Rough figures, taken from calculations and perturbed at random

crystal & symmetry & system & functional & remark & result \\
\hline
zinc-blende InP & F-43m & Mg on In's site next to a vacancy of In & approximate DFT-HSE06 & Mg_In–v_In(0) can rearrange into a lower defect; the host may rearrange around Mg_In–v_In(0); Mg_In–v_In can rearrange into a lower defect & E(0/3-) - E$_{VBM}$ 1.17 eV \\
ZB AsGa & - & complex formed by an As vacancy and B replacing Ga & approximate DFT-HSE06 & the host may rearrange around B_Ga–v_As(-1); B_Ga–v_As can rearrange into a lower defect; v_As can rearrange into a lower defect & complex binding energy for $\mathrm{B_{Ga}}^{×}$ + $\mathrm{V_{As}}$′ -> ($\mathrm{B_{Ga}}$–$\mathrm{V_{As}}$)′ (isolated defects minus complex) -0.08 eV \\